MnO₃ (space group No. 13) | ML-DFT (r2SCAN) | cohesive energy per atom: 4.0 eV atom⁻¹